Machine-learning estimates, not calculations

* NiB(010) (Cmcm) on top of KErTe2(10-14) (R-3m): ML-predicted r2SCAN+rVV10 (remark: this method failed a lab check: work of separation) ideal work of separation 0.93 J m-2
* TaB(111) (Cmcm) on top of BaAl2Te4(100) (P4/nbm): ML-predicted r2SCAN+rVV10 (remark: this method failed a lab check: work of separation) ideal work of separation 0.93 J m-2
* Pm-3m Ni3Si(111) on Fm-3m LaSe(100): ML-predicted r2SCAN+rVV10 ideal work of separation 2.24 J m-2
* HfO2(100) (P4_2/nmc) on top of SrZn2As2(0001) (P-3m1): ML-predicted r2SCAN+rVV10 ideal work of separation 1.27 J m-2
* P21/m TaSe3(001) on R3m Sb2TeSe2(0001): ML-predicted r2SCAN+rVV10 (remark: this method failed a lab check: work of separation) ideal work of separation 0.3 J m-2
* P63/mmc AlTi4N3(0001) on P63/m Si3N4(10-10): ML-predicted r2SCAN+rVV10 (remark: this method failed a lab check: work of separation) ideal work of separation 4.11 J m-2
* TiAl3(001) (I4/mmm) on top of V(111) (Im-3m): ML-predicted r2SCAN+rVV10 ideal work of separation 3.95 J m-2
* CuBr(110) (F-43m) on top of Si(100) (Fd-3m): ML-predicted r2SCAN+rVV10 ideal work of separation 1.19 J m-2
* TaMoN(001) (P4/nmm) on top of HgIn(10-14) (R-3m): ML-predicted r2SCAN+rVV10 ideal work of separation 1.31 J m-2
* C2/m AlNbO4(20-1) on C2/c BiO2(100): ML-predicted r2SCAN+rVV10 ideal work of separation 1.13 J m-2
* Ni2Ge(100) (Pnma) on top of Y2BiO2(101) (I4/mmm): ML-predicted r2SCAN+rVV10 ideal work of separation 1.6 J m-2
* NiSb(10-11) (P6_3/mmc) on top of MoB(001) (I4_1/amd): ML-predicted r2SCAN+rVV10 ideal work of separation 2.98 J m-2
* ZnO(11−20) with a Sb(0001) overlayer: ML-predicted r2SCAN+rVV10 (remark: this method failed a lab check: a work of adhesion's change between two substrates) ideal work of separation 0.55 J m-2
* ThCu2P2(0001) (P-3m1) on top of Ag2BaSnS4(010) (I222): ML-predicted r2SCAN+rVV10 ideal work of separation 0.6 J m-2
* NaBr(110) (Fm-3m) on top of Ag2SO4(011) (Fddd): ML-predicted r2SCAN+rVV10 ideal work of separation 0.96 J m-2
* Ir3Si4(100) (Pnma) on top of TmAu(100) (Pm-3m): ML-predicted r2SCAN+rVV10 ideal work of separation 3.66 J m-2
* ZrTe2(0001) (P-3m1) on top of MgAg(110) (Pm-3m): ML-predicted r2SCAN+rVV10 ideal work of separation 0.94 J m-2
* Cs2Se3(010) (Cmc2_1) on top of NaCl(110) (Fm-3m): ML-predicted r2SCAN+rVV10 ideal work of separation 0.26 J m-2
* SiC(110) (F-43m) on top of InNbO4(110) (P2/c): ML-predicted r2SCAN+rVV10 ideal work of separation 2.27 J m-2
* TiAl3(001) (I4/mmm) on top of Ba2ZrO4(001) (I4/mmm): ML-predicted r2SCAN+rVV10 (remark: this method failed a lab check: work of separation) ideal work of separation 1.12 J m-2
* Li2CN2(101) (I4/mmm) on top of MgCN2(11-20) (R-3m): ML-predicted r2SCAN+rVV10 ideal work of separation 0.66 J m-2
* I4/mmm WSi2(110) on F-43m GaSb(111)B: ML-predicted r2SCAN+rVV10 (remark: this method failed a lab check: work of separation) ideal work of separation 2.01 J m-2
* Pm-3m LaPd3(111) on Fddd Ag2SO4(001): ML-predicted r2SCAN+rVV10 (remark: this method failed a lab check: work of separation) ideal work of separation 2.08 J m-2
* Ni(110) (Fm-3m) on top of YGe3(001) (Cmcm): ML-predicted r2SCAN+rVV10 ideal work of separation 3.45 J m-2